Surrogate-model predictions for possibly hypothetical materials.

compound & symmetry & case & functional & valence band maximum below the vacuum level [eV] \\
\hline
Lu4Mo3W9O42 & P-1 & (001) surface, from the bulk band edges & ML-HSE & 9.78 \\
pyrochlore Y2Mn2O7 & - & (3 3 1) slab, from the bulk band edges & ML-HSE & 6.73 \\
triclinic Ba1 N10 Si7 & P1 & (0 0 1) slab, from the bulk band edges & ML-r2SCAN+rVV10 & 5.42 \\
orthorhombic Ag2 F2 O6 Pt2 Zr1 & Cmce & (1 0 1) slab, from the bulk band edges & ML-r²SCAN & 5.90 \\
Ra4P2O & Cmce & (010) surface, from the bulk band edges & ML-r2SCAN+rVV10 & 3.04 \\
monoclinic rubidium hexafluoroscandate & P21/c & (1 0 -1) slab, from the bulk band edges & ML-r²SCAN & 7.76 \\
orthorhombic Al1 La3 O6 & Cmc21 & (0 1 0) slab, from the bulk band edges & ML-HSE & 6.34 \\
triclinic As1 Cs1 O2 Se1 & P-1 & (1 0 0) slab, from the bulk band edges & ML-r2SCAN+rVV10 & 5.48 \\
monoclinic N5 Sc2 Ta1 Zr1 & C2/m & (1 0 1) slab, from the bulk band edges & ML-HSE & 4.91 \\
Li2O & P-31m & (0001) surface, from the bulk band edges & ML-HSE & 4.54 \\
monoclinic Mn1 O6 Si1 Zn2 & P21 & (1 1 2) slab, from the bulk band edges & ML-HSE & 8.37 \\
orthorhombic Ag1 Bi1 S2 & Pnma & (0 0 1) slab, from the bulk band edges & ML-r2SCAN+rVV10 & 5.93 \\